Calculated results with some random noise added

When silicon replacing a hafnium atom paired with titanium in place of one hafnium atom in monoclinic HfO2 is calculated with approximate HSE06 (remark: some electrons of Si_Hf–Ti_Hf(-3) may be the host's own), the transition level above valence band (-2/-3) is 5.53 eV.